Cu13O7 (P-1), neutral O vacancy, O-rich | ML-r²SCAN | formation energy 2.09 eV
CaLaAuSe3 (Cmcm) | ML-r2SCAN and r2SCAN+rVV10 | electronic permittivity 7.64
Ba3Sr12In3Ir (R-3m) | ML-r²SCAN | bulk modulus 16.1 GPa
junction between AlGaAs (Al fraction 0.8125) and HgZnS (Hg fraction 0.5) on Zn0.875Mg0.125Se(110) | ML-HSE06 + SOC (remark: this method failed a lab check) | hole barrier from the first layer into the second 0.70 eV
CaNiP4O12 (C2/c) | ML-r2SCAN+U+rVV10 | predicted band gap 4.81 eV
LaFe6Bi6 (P6/mmm) | ML-r²SCAN | formation energy 0.07 eV per atom
Ca3Zn2Ga (P4/mmm) | ML-r²SCAN | plasma frequency 5.69 eV
RaScBSe4 (P21/m) | ML-HSE06 | predicted band gap 1.93 eV